formula & theory & remark & formation energy [eV/atom] \\
\hline
amorphous Co₇₉Ta₁₄Zr₇ & ML-r²SCAN & a learned potential made the glass & 0.03 \\
amorphous B₀.₄₃Ti₀.₃₁Ta₀.₂₆O₁.₉₁₅ & ML-r2SCAN+rVV10 & a learned potential made the glass & -2.88 \\
amorphous Mg₀.₄₅Nb₀.₃₁Ti₀.₁₄Al₀.₁O₁.₆₅₅ & ML-r2SCAN+rVV10 & a learned potential made the glass & -3.02 \\
amorphous Si50Al40N10 oxynitride with 45% N & ML-r2SCAN+rVV10 & a learned potential made the glass & -2.05 \\
amorphous B₀.₃₅Ba₀.₃₅Si₀.₃O₁.₄₇₅ & ML-r2SCAN+rVV10 & a learned potential made the glass & -3.00 \\
amorphous LuOxNy (N/(N+O) = 0.25) & ML-r2SCAN+rVV10 & a learned potential made the glass & -3.11 \\
amorphous Sn₀.₆₁Mg₀.₃₉OxNy (N/(N+O) = 0.2) & ML-r2SCAN+rVV10 & a learned potential made the glass & -1.82 \\
amorphous B47Si48H5 at 2.384 g/cm³ & ML-r2SCAN+rVV10 & a learned potential made the glass & 0.28 \\
amorphous Ge₁₅Sb₄₂Te₄₃ & ML-r2SCAN+rVV10 & a learned potential made the glass & 0.07 \\
amorphous B63N37 at 2.450 g/cm³ & ML-r2SCAN+rVV10 & a learned potential made the glass & -0.58 \\
amorphous W₀.₆₁Al₀.₃₉OxNy (N/(N+O) = 0.29) & ML-r2SCAN+rVV10 & a learned potential made the glass & -2.06 \\
amorphous Ge₁₇S₂₁Se₂₀Te₄₂ & ML-r2SCAN+rVV10 & a learned potential made the glass & -0.06 \\